Estimates, from a fitted model

Columns: ML-estimated bandgap [electronvolts]; ML-estimated α_L [10⁻⁶/K]; ML-estimated bulk modulus K [GPa]; ML-estimated melting point [K]; ML-estimated Young's modulus [GPa]
GeBi5ClO9 = 3.0, 12.9, 61, 1188, 76
Rh3NbS3O4 = 1.1, 7.7, 168, 1497, 170
Cr1.96Ag0.04S2.95 = 1.0, 10.4, 78, 1578, 110
DyMnO2.7S0.3 = 2.9, 9.2, 139, 1819, 150
CoBr1.68Cl1.32 = 1.9, 27.3, 16.9, 490, 24
Rb0.75Cs0.25Ag5Te3 = 0.65, 27.3, 34.1, 1042, 29
Rb2Na2TiS4 [P42/mcm, no. 132] = 3.0, 26.0, 20.1, 1058, 24
LiSb = 0.57, 26.5, 28.8, 800, 37
Ca2V3S5O18 = 2.5, 15.6, 39.3, 996, 65
Ce15Ga8N25 = 2.6, 8.8, 144, 1938, 190
K1.84BaAg0.16GeS4 = 3.3, 22.0, 26.9, 1199, 35
NaGaP2O7 = 6.6, 9.8, 83, 1286, 130
Nb2Tl3ZnTe12 = 0.53, 17.6, 26.1, 931, 35
TlTbS2 = 2.0, 15.2, 48.2, 1587, 67
LaMnAs0.94P0.06O = 1.0, 12.8, 71, 1743, 90
WO2.92S0.08 = 2.6, 5.7, 100, 1509, 150
In1.44Ga0.56HgSe4 = 1.6, 9.0, 35.6, 1116, 45
MgHO0.25N0.75 = 4.2, 12.7, 39.5, 1088, 73
BTe3Bi = 0.45, 16.0, 28.0, 866, 33
Pr3TeO6F3 = 3.9, 11.1, 117, 1866, 130
Rb3B6ClO10 = 6.8, 20.1, 55, 1146, 80
Ba2CdSe2.97S0.03 = 2.5, 14.6, 40.9, 1479, 53
Zn7GeAs2P4 = 1.2, 11.0, 72, 1290, 110
Mn2CdS4 = 1.6, 8.9, 71, 1325, 57
CaZrO0.4S2.6 = 2.4, 12.1, 79, 1633, 100
Zn0.99Cd0.01Te = 2.3, 8.2, 49.9, 1499, 60
K0.85Tl0.4Bi7.25Pb3.5Se15 = 0.50, 17.1, 41.6, 1044, 48
F3LiMg = 11.8, 20.2, 85, 1185, 120
FeGa2.13Al0.87 = 0.32, 13.2, 102, 1081, 180
SrRu1.4Sb0.6O6 = 0.68, 8.8, 95, 1419, 110
Ba2LaBiO6 [C2/m, no. 12] = 2.7, 8.9, 111, 2148, 120
Tl2HgSi0.95Sn0.05Te4 [I-42m, no. 121] = 0.71, 17.9, 23.1, 831, 25